Machine-learning estimates, not calculations

When a substitutional C impurity at the La site next to a substitutional Re impurity at the La site in hexagonal La2O3 in P-3m1 is calculated with ML-estimated hybrid DFT (HSE06), the binding energy (positive if they attract) (C_La(-4) + Re_La(0) → C_La–Re_La(-4)) is 1.67 eV. When a substitutional Mn impurity at the B site next to a substitutional Sn impurity at the B site in h-BN in P63/mmc is calculated with surrogate hybrid DFT (HSE06), the binding energy (positive if they attract) (between neutral defects) is 1.99 eV. When a substitutional In impurity at the Zr site next to an interstitial Co atom in monoclinic ZrO2 in P21/c is calculated with ML-predicted hybrid DFT (HSE06), the binding energy (positive if they attract) (Fermi level at mid-gap) is 0.73 eV. When a substitutional Fe impurity at the Ga site next to an interstitial Be atom in GaAs is calculated with estimated hybrid DFT (HSE06), the binding energy (positive if they attract) (between neutral defects) is 1.39 eV.